Surrogate-model predictions

compound & theory & remark & work of separation [J/m²] \\
\hline
Mo₂GaC(0001) grown on RuO₂(101) & ML-r2SCAN+rVV10 & - & 4.5 \\
PdCu₃(100) grown on PtS₂(0001) & ML-r2SCAN+rVV10 & this method failed a lab check: work of separation & 1.6 \\
Yb(111) grown on GdNbO₄(221̄) & ML-r2SCAN+rVV10 & this method failed a lab check: work of separation & 1.6 \\
Ta₃B₂(100) grown on WC(101̄0) & ML-r2SCAN+rVV10 & - & 5.3 \\
P63/mmc SrCuAs(10-10) on F-43m GaSb(110) & ML-r2SCAN+rVV10 & - & 0.7 \\
Li(110) grown on KErTe₂(101̄4) & ML-r2SCAN+rVV10 & this method failed a lab check: work of separation & 0.9 \\
ZrGeTe₄(010) grown on ZnSiAs₂(101) & ML-r2SCAN+rVV10 & - & 0.2 \\
NbB₂(101̄1) grown on hexagonal Co(0001) & ML-r2SCAN+rVV10 & - & 4.3 \\
Ti₂GaN(0001) grown on Gd₂BiO₂(001) & ML-r2SCAN+rVV10 & - & 3.3 \\
P6/mmm ThNi2(0001) on P4/mmm MnPd(110) & ML-r2SCAN+rVV10 & - & 3.9 \\
Be(0001) on Y2SiO5(001) (X2 oxyorthosilicate structure) & ML-r2SCAN+rVV10 & this method failed a lab check: a work of adhesion's change between two substrates & 1.1 \\
P4132 Mo3Al2C(100) on R-3c AlF3(01-12) & ML-r2SCAN+rVV10 & this method failed a lab check: work of separation & 1 \\
F-43m BAs(110) on C2/c Nb2O5(001) & ML-r2SCAN+rVV10 & - & 1 \\
P4/mbm V3B2(201) on Pm-3m ScPt(110) & ML-r2SCAN+rVV10 & - & 3.7 \\
YB₂(112̄0) grown on UO₃(100) & ML-r2SCAN+rVV10 & this method failed a lab check: work of separation & 2.7 \\
CdF₂(110) grown on rhombohedral Ga₂O₃(011̄2) & ML-r2SCAN+rVV10 & - & 1.3 \\
R-3m PtCoO2(0001) on P213 RhSi(111) & ML-r2SCAN+rVV10 & - & 5.1 \\
PdTe₂(0001) grown on Na₃Sb(0001) & ML-r2SCAN+rVV10 & this method failed a lab check: work of separation & 0.6 \\
Au(100) grown on PtGeSe(100) & ML-r2SCAN+rVV10 & this method failed a lab check: work of separation & 1.7 \\
TiSe(101̄0) grown on Cs₂S₃(010) & ML-r2SCAN+rVV10 & this method failed a lab check: work of separation & 0.2 \\
MgF₂(110) grown on ZnIn₂Te₄(100) & ML-r2SCAN+rVV10 & - & 0.2 \\
Al(100) grown on Xe(100) & ML-r2SCAN+rVV10 & this method failed a lab check: work of separation & 0.2 \\
LiPb(101̄1) grown on Ca₂SiO₄(100) & ML-r2SCAN+rVV10 & this method failed a lab check: work of separation & 1.2 \\
InGaO₃(101̄2) grown on RuSi(100) & ML-r2SCAN+rVV10 & - & 1.9 \\